Surrogate-model predictions for possibly hypothetical materials (not first-principles results).

SrY2O4(001)/BaSnO3(100) stack by ML-r2SCAN+rVV10 with HSE06 band edges => valence band offset E_v(film) − E_v(substrate) 0.47 eV
P42/mnm MgF2(110) on R-3m Sr3P2O8(01-12) by ML-r2SCAN+rVV10 with HSE06 band edges => valence band offset E_v(film) − E_v(substrate) -2.78 eV